# Neural-network predictions for real and hypothetical materials

ML-r2SCAN+rVV10 predicts that a neutral Ni vacancy in MoNi3As3 (Pmm2) (Ni-rich) has an energy of formation of 0.56 eV.
ML-r2SCAN+rVV10 gives the point defect Vac_Se× in As1 Li1 Se2 (Cc, monoclinic) (Se-rich) an energy of formation of 1.11 eV.
ML-r2SCAN predicts that the point defect Vac_O× in O29 P12 (C2/m, monoclinic) (O-rich) has an energy of formation of 2.82 eV.
ML-r2SCAN+rVV10 predicts that the point defect Vac_Te× in Mg3 Sn1 Te2 (Immm, orthorhombic) (Te-rich) has an energy of formation of 3.23 eV.
ML-r2SCAN+rVV10 gives a neutral Bi vacancy in NaLiBi (P-62m) (Bi-rich) an energy of formation of 1.01 eV.
ML-r2SCAN+U predicts that the point defect Vac_O× in Co13 K11 O24 (P1, triclinic) (O-rich) has an energy of formation of 1.33 eV.
ML-r2SCAN gives the point defect Vac_Mn× in Bi4 Mn14 Se1 Te28 Ti7 (P-62m, hexagonal) (Mn-rich) an energy of formation of 0.42 eV.
ML-r2SCANh gives the point defect Vac_O× in zinc molybdate (ZnMoO4) (C2/m, monoclinic) (O-rich) an energy of formation of 4.38 eV.
ML-r2SCAN predicts that the point defect Vac_O× in O12 Pr1 Tl1 W3 (P21, monoclinic) (O-rich) has an energy of formation of 1.77 eV.
ML-r2SCAN predicts that a neutral Nd vacancy in NdNiGe2 (Cmcm) (Nd-rich) has an energy of formation of 4.49 eV.
ML-r2SCAN gives the point defect Vac_Sr× in Pb1 Rh1 Sr1 (Pnma, orthorhombic) (Sr-rich) an energy of formation of 2.70 eV.
ML-r2SCAN gives the point defect Vac_O× in In1 Mn1 O2 (R-3m, rhombohedral) (O-rich) an energy of formation of 3.82 eV.
ML-r2SCAN predicts that the point defect Vac_Mg× in ordered Mg0.75Zn0.25O (Pmmm, orthorhombic) (Mg-rich) has an energy of formation of 8.03 eV.
ML-r2SCAN predicts that the point defect Vac_Sr× in ordered Sr0.5Ca0.5Pd11 (Cm, monoclinic) (Sr-rich) has an energy of formation of 4.63 eV.
ML-r2SCAN predicts that a neutral Zr vacancy in Zr4AgIn3 (P4/mmm) (Zr-rich) has an energy of formation of 1.68 eV.
ML-r2SCAN+rVV10 predicts that the point defect Vac_Ag× in silver chromium thiophosphate (AgCrP2S6) (P-31c, trigonal) (Ag-rich) has an energy of formation of 0.95 eV.